Estimated by a model fitted to DFT

crystal  space group  system  method  remark  result
wurtzite AlN  P63mc  Ge on the Al site next to Nb on the Al site  estimated HSE06  shallow levels aren't counted  ε(+2/+1) referenced to the valence band edge 3.3 eV
cuprite Cu2O  -  nearest-neighbor pair of a nickel interstitial and chlorine on the oxygen site  estimated HSE06  shallow levels aren't counted  transition level below conduction band (+1/0) 0.9 eV
ZnO  P63mc  Ti interstitial in the +4 charge state, wurtzite  estimated HSE06  -  long-range migration barrier 1.46 eV
zinc-blende ZnS  -  single Zn vacancy next to the Si-on-Zn substitution  surrogate HSE06  shallow levels aren't counted  +2/0 level, VBM-referenced 0.28 eV
zinc-blende GaAs  F-43m  O_As-Na_i pair  surrogate HSE06  -  charge-conserving binding energy for O_As(-1) + Na_i(+1) → O_As–Na_i(0) 0.86 eV
cassiterite (SnO2)  -  complex of Cl substituting for O and Nb on the Sn site  ML-HSE06  -  energy gain upon Cl_O(+1) + Nb_Sn(+1) → Cl_O–Nb_Sn(+2) -0.37 eV
4H-SiC  -  Bi-on-C substitution adjacent to an interstitial N atom  estimated HSE06  shallow levels aren't counted  ε(+2/+1) above the valence band maximum 0.69 eV
zinc-blende AlAs  -  nearest-neighbour pair of substitutional Si on the As site and an interstitial Cr atom  ML-estimated HSE06  -  equilibrium binding energy at the valence band's top 1.15 eV
zinc-blende GaP  -  C on P's site next to Mg on Ga's site  estimated HSE06  shallow levels aren't counted  -1/-2 thermodynamic level below the CBM 1.82 eV
quartz-type GeO2  -  Lu_Ge substitutional defect immediately neighbouring the Cu_i defect  surrogate HSE06  -  neutral binding energy 4.65 eV
cubic Y2O3  Ia-3  F on O's site next to interstitial Co  ML-predicted HSE06  -  energy released by the reaction F_O(+1) + Co_i(+1) → F_O–Co_i(+2) -0.19 eV
HfZrO4  Pc  Ti on Hf's site next to W on Hf's site, an ordered alloy  ML-HSE06  shallow levels aren't counted  transition level below conduction band (+4/+3) 5.36 eV
zinc-blende BAs  -  Si replacing a B atom paired with an extra, interstitial K atom  ML-HSE06  -  binding energy of the neutral pair -0.01 eV
zinc-blende ZnSe  F-43m  1NN complex of substitutional P on the Se site with I occupying one Se site  surrogate HSE06  -  energy released by the reaction I_Se(+1) + P_Se(-1) → I_Se–P_Se(0) 0.45 eV
θ-Al2O3  -  Ga at a site normally held by Al with substitutional S on the O site as its nearest neighbour  ML-HSE06  -  binding energy of the complex formed via Ga_Al(0) + S_O(+2) → Ga_Al–S_O(+2) 0.11 eV
β-Si3N4  P63/m  C_Si substitutional defect in the first coordination shell of Na substituting for Si  ML-estimated HSE06  shallow levels aren't counted  transition level for +1/0 relative to the VBM 0.64 eV
wurtzite GaN  P63mc  vacant N site beside an Y_Ga substitution  estimated HSE06  shallow levels aren't counted  distance of the +3/+2 level below the conduction band 2.87 eV
CuAu-type InGaAs2  -  Nb in place of one Ga atom beside a Hf_In substitution, an ordered alloy  ML-estimated HSE06  -  complex binding energy with E_F at the valence band's top -0.5 eV
tetragonal ZrO2  -  Ti on interstitial sites in the +4 charge state  ML-predicted r2SCAN  -  energy barrier for diffusion (excluding formation) 2.5 eV
diamond cubic Si  Fd-3m  Zn_Si-N_i pair  ML-HSE06  shallow levels aren't counted  energy of the +1/0 transition above the valence band top 0.28 eV
alpha-SnO  P4/nmm  C_i-Cr_i complex  surrogate HSE06  -  binding energy (positive if they attract) (C_i(0) + Cr_i(+1) → C_i–Cr_i(+1)) 1.06 eV
zircon (ZrSiO4)  -  Ti_Si-Zn_Si complex  estimated HSE06  shallow levels aren't counted  ε(-2/-3) − E_V 5.81 eV
zinc-blende GaSb  F-43m  In_Ga-H_i complex  surrogate HSE06  shallow levels aren't counted  ε(+1/-1) referenced to the valence band edge 0.48 eV
CaF2  Fm-3m  complex of the H interstitial and C at a site normally held by F at nearest-neighbour separation  ML-estimated HSE06  -  binding energy associated with C_F(-2) + H_i(-1) → C_F–H_i(-3) -0.81 eV